Estimates from a network trained on simulations for materials that may not exist

formula, symmetry, theory, result
NaGaSiO4, Pna21, "ML-r2SCAN, quasi-harmonic to first order", r²SCAN orientation-averaged coefficient of linear thermal expansion at 300 K 9 ppm/K
aluminum antimonide, No. 186, ML-r2SCAN+rVV10, mean linear CTE at 300 K 5 ppm/K
LiBa2GaGe2, No. 72, "ML-r2SCAN+rVV10, quasi-harmonic to first order", r²SCAN orientation-averaged coefficient of linear thermal expansion at 300 K 17 ppm/K
SnGeP4, No. 55, ML-r2SCAN, mean linear CTE at 300 K 10 ppm/K
SrAc2O4, No. 227, "ML-r2SCAN, quasi-harmonic to first order", r²SCAN orientation-averaged coefficient of linear thermal expansion at 300 K 6 ppm/K
SrCaIn2Ir2, No. 83, ML-r2SCAN, mean linear CTE at 300 K 11 ppm/K
LaFe4Nb8, No. 139, "ML-r2SCAN, quasi-harmonic to first order", r²SCAN orientation-averaged coefficient of linear thermal expansion at 300 K 7 ppm/K
GdNb3O6, No. 182, "ML-r2SCAN, quasi-harmonic to first order", r²SCAN orientation-averaged coefficient of linear thermal expansion at 300 K 6 ppm/K
Lu4Si23, No. 223, "ML-r2SCAN, quasi-harmonic to first order", r²SCAN orientation-averaged coefficient of linear thermal expansion at 300 K 9 ppm/K
NdPdSi3, No. 107, "ML-r2SCAN, quasi-harmonic to first order", r²SCAN orientation-averaged coefficient of linear thermal expansion at 300 K 12 ppm/K
tin nitride, No. 215, "ML-r2SCAN, quasi-harmonic to first order", r²SCAN orientation-averaged coefficient of linear thermal expansion at 300 K 3 ppm/K
Sr5Mg4Te3O18, No. 14, "ML-r2SCAN, quasi-harmonic to first order", r²SCAN orientation-averaged coefficient of linear thermal expansion at 300 K 10 ppm/K
BaCuMgF7, No. 14, "ML-r2SCAN, quasi-harmonic to first order", r²SCAN orientation-averaged coefficient of linear thermal expansion at 300 K 19 ppm/K
Ag3SbSe4, No. 31, ML-r2SCAN, mean linear CTE at 300 K 9 ppm/K
W2Se3O, P-6m2, ML-r2SCAN+rVV10, mean linear CTE at 300 K 7 ppm/K
Y3Mg3N, Fd-3m, ML-r2SCAN, mean linear CTE at 300 K 12 ppm/K
Co4NiAg3, Pm-3m, ML-r2SCAN, mean linear CTE at 300 K 16 ppm/K
Y5In10Co2Rh2, No. 123, "ML-r2SCAN, quasi-harmonic to first order", r²SCAN orientation-averaged coefficient of linear thermal expansion at 300 K 13 ppm/K
MgSr7O8, No. 8, ML-r2SCAN, mean linear CTE at 300 K 13 ppm/K
CaTi3N4, Cmmm, "ML-r2SCAN, quasi-harmonic to first order", r²SCAN orientation-averaged coefficient of linear thermal expansion at 300 K 9 ppm/K
Zn2SeO, P-4m2, "ML-r2SCAN, quasi-harmonic to first order", r²SCAN orientation-averaged coefficient of linear thermal expansion at 300 K 7 ppm/K
Y4N3, No. 164, "ML-r2SCAN, quasi-harmonic to first order", r²SCAN orientation-averaged coefficient of linear thermal expansion at 300 K 8 ppm/K
RaSm2O4, No. 227, "ML-r2SCAN, quasi-harmonic to first order", r²SCAN orientation-averaged coefficient of linear thermal expansion at 300 K 6 ppm/K
Zr6N5, No. 12, "ML-r2SCAN, quasi-harmonic to first order", r²SCAN orientation-averaged coefficient of linear thermal expansion at 300 K 6 ppm/K